Surrogate-model predictions

| compound | space group | case | method | remark | result |
|---|---|---|---|---|---|
| θ-aluminium oxide | - | Sn-Hf pair (SnAl–HfAl) | ML-estimated HSE06 | shallow levels aren't counted | (2+/0) defect level above the top of the valence band 4.31 eV |
| baddeleyite (zirconium oxide) | - | Cr-F pair (Cr_i–F_O) | ML-predicted HSE06 | shallow levels aren't counted | (2+/+) defect level above the top of the valence band 3.67 eV |
| anatase TiO2 | I41/amd | Re on Ti's site next to a vacancy of O | estimated HSE06 | shallow levels aren't counted | (4+/3+) defect level above the top of the valence band 2.77 eV |
| HfSiO4 | I41/amd | La on Hf's site next to P on O's site | estimated HSE06 | shallow levels aren't counted | (0/-) defect level above the top of the valence band 3.23 eV |